Estimates from a network trained on simulations for possibly hypothetical materials (not calculations)

With ML-r2SCAN with HSE06 band edges, we obtain for As vacancy in NaAsS2 [R-3] (in the growth that favours it most) (remark: further charges may be stable) a defect formation energy E^f for a mid-gap Fermi level of 1.21 eV.